| Formula | Functional | Estimated energy gap of In0.125Al0.875As0.9375Sb0.0625 [eV] |
|---|---|---|
| In0.25Ga0.75As0.625P0.375/In0.125Al0.875As0.9375Sb0.0625 interface grown on InP(001) | ML-HSE06 + spin-orbit coupling | 1.6 |